InAsP (P fraction 0.9375)/ZnS0.25Se0.4375Te0.3125 heterostructure on InAs0.6875P0.3125(110) | ML-HSE06 + spin-orbit coupling (remark: this method failed a lab check) | conduction band step from InAs0.0625P0.9375 to ZnS0.25Se0.4375Te0.3125 0.26 eV
Mo(110) on ZrO2(100) (polar orthorhombic hafnia structure) | ML-r²SCAN+rVV10 (remark: this method failed a lab check) | interfacial work of separation 2.22 J/m2